Estimated by a model fitted to DFT

formula  method  remark  result
AgGaTe$_2$(110) on a RbNdS$_2$(10-14) substrate  ML-r2SCAN+rVV10  -  work of separation per unit area 0.44 J/m²
Pd(111) on top of NbC(001)  ML-r2SCAN+rVV10  this method has passed no lab check, and failed one on pairs that react  interface separation energy 3.18 J/m²
TiO$_2$(100) (P4$_2$/mnm) on a Ba$_2$PbO$_4$(110) substrate  ML-r2SCAN+rVV10  -  work of separation per unit area 1.16 J/m²
Ta$_2$C(01-11) on a SrNiF$_6$(11-20) substrate  ML-r2SCAN+rVV10  this method failed a lab check: work of separation  work of separation per unit area 4.55 J/m²
ZrRu(110) on a LaMg(100) substrate  ML-r2SCAN+rVV10  -  work of separation per unit area 2.5 J/m²
C2/m MgV2O6(001) on P42/mnm ZnF2(100)  ML-r2SCAN+rVV10  -  work of separation per unit area 0.82 J/m²
TiTe$_2$(0001) on a CuTe(001) substrate  ML-r2SCAN+rVV10  -  work of separation per unit area 0.27 J/m²
Pd(001) on GaN(11−20) (wurtzite structure)  ML-r2SCAN+rVV10  this method failed its lab check  interface separation energy 2.3 J/m²